Estimated by a model fitted to DFT

monoclinic HfO2, Ca on Hf's site next to Ca on Hf's site
functional: ML-HSE06
remark: shallow levels aren't counted
location of ε(-2/-4) above the valence band edge: 2.04 eV

4H-SiC, 1NN complex of a single F interstitial with As at a site normally held by C
functional: ML-predicted HSE06
complex binding energy with E_F at mid-gap: 0.64 eV